Predictions of a model fitted to DFT for real and hypothetical materials (not simulated directly).

* EuPtGa (space group Pnma): ML-PBEsol with spin–orbit coupling room-temperature resistivity 42.5 μΩ·cm
* Na2NiSiO4 (space group Pc): ML-r2SCAN E_form -2.18 eV/atom
* ZrNbO4 (space group P21/c): ML-HSE06 electronic contribution to the dielectric constant 5.99
* La2O2Se(01-11) deposited on AlAsO4(01-12): ML-r²SCAN+rVV10 with HSE06 band edges ΔEv (film relative to the substrate) 3.23 eV
* AgMg(110) on top of Ta2O5(100): ML-r²SCAN+rVV10 (remark: this method failed a lab check) separation work 1.03 J/m2
* hexagonal MoS2(0001) covered by CuAl(001): ML-r²SCAN+rVV10 (remark: this method failed a lab check) ideal work of separation (W_sep) 0.84 J/m2
* CaIrI5 (space group P21), (001) surface: ML-r2SCAN γ_surf 0.03 J/m2
* Ba3(P2S6)S(11-20) surface (space group P63): an ML model of the study of adsorption in HSE06+D4 (starting from r²SCAN+rVV10's structures) oxygen adsorption energy E_ads at the HSE06-D4 level 1.28 eV
* Ga3AsSe6 (space group P-1): ML-r²SCAN+rVV10 (remark: without LO-TO splitting) highest phonon wavenumber at q = 0 (without LO–TO splitting) 306 cm⁻¹
* Zr6Mn3C2N (space group I-4): ML-r2SCAN compression modulus 130 GPa
* bilayer Ti2Pd3S5: ML-r²SCAN+rVV10 (remark: this method failed a lab check) work of adhesion (Wad) 0.415 J/m2
* Ru8SeS7I8(0 0 1) surface (space group Pmmn): ML-r²SCAN+rVV10 valence band maximum below the vacuum level 5.04 eV
* Li8PbO6 (space group R-3), N on O's site: ML-HSE06 (remark: further charges may be stable) charge-state transition level (0/-1) referenced to the VBM 2.35 eV
* Ta8AlSiPC2 (space group R3m): ML-r2SCAN (remark: without LO-TO splitting) highest phonon wavenumber at q = 0 (without LO–TO splitting) 658 cm⁻¹
* Sr3Pa2In7 (space group I4/m): ML-r2SCAN G 24.9 GPa
* La2SnO(0 1 0) surface (space group Cmcm): ML-r2SCAN γ_surf 0.61 J/m2
* CoSn2(100)/FeS2(100) contact: ML-r²SCAN+rVV10 with HSE06 band edges (remark: this method failed a lab check) n-type Schottky barrier height 0.49 eV
* Zr2CaN (space group P63/mmc): ML-r²SCAN+rVV10 compression modulus 80 GPa
* La4Mg9Al3As3Rh9 (space group Cmc21): ML-r2SCAN E_form -0.80 eV/atom
* LuYAl2O6 (space group P1), interstitial Al (Al_i) diffusion, ion charge: 2, path: the easiest: ML-r²SCAN on a learned potential's paths Em 1.20 eV
* CsHoS2 (space group R-3m), at 300 K: ML-r²SCAN+rVV10 lattice thermal conductivity κ_pure of isotopically pure material 4.1 W m-1 K-1
* Hg-doped Cu at 500 K: ML-r2SCAN free energy of solute segregation to grain boundaries -0.54 eV
* AgCd2AlS4 (space group I-42m), Tb on Cd's site: ML-r²SCAN with HSE06 band edges (remark: further charges may be stable; 4f levels left out) charge-state transition level (+1/0) referenced to the VBM 2.45 eV
* Na4YSc3Te8 (space group P2/m): ML-r²SCAN+rVV10 G 23.5 GPa